Surrogate-model predictions

## gallium mononitride (GaN), N$_{\mathrm{i}}$-C$_{\mathrm{N}}$ associate
surrogate DFT-HSE06 results
remark: shallow levels aren't counted
trap level E$_{t}$ − E$_{v}$ (3+/2+): 0.4 eV

## Si2N2O (Cmc21), Fe migration by the interstitial mechanism, orthorhombic, charge +1
ML-DFT-r2SCAN results
migration barrier: 0.46 eV

## baddeleyite (zirconium(IV) oxide), N$_{\mathrm{O}}$-Ag$_{\mathrm{Zr}}$ associate
estimated DFT-HSE06 results
pairing energy (neutral defects, positive = bound): 3.96 eV

## monoclinic HfO2 (P21/c), La on Hf's site next to interstitial Fe
ML-predicted DFT-HSE06 results
remark: shallow levels aren't counted
trap level E$_{t}$ − E$_{v}$ (0/-): 3.86 eV